Properties predicted by machine learning for possibly hypothetical materials (not calculations).

When the a-Sr0.8B0.2O1.1/4H-SiC interface is calculated with ML-r2SCAN with hybrid band edges (remark: a learned potential made the glass; this method failed a lab check), the electron injection barrier is -0.34 eV. We ran ML-r2SCAN with hybrid band edges on amorphous Ti0.6Be0.4Te1.37P0.15 on GaN (remark: a learned potential made the glass; this method failed a lab check) and found that its electron injection barrier is 0.96 eV. We ran ML-r2SCAN with hybrid band edges on the a-Ca0.6Al0.4O1.2/GaN interface (remark: a learned potential made the glass; this method failed a lab check) and found that its electron injection barrier is 1.71 eV. When the a-Sc2O3/GaP interface is calculated with ML-r2SCAN with hybrid band edges (remark: a learned potential made the glass; this method failed a lab check), the electron injection barrier is 1.32 eV.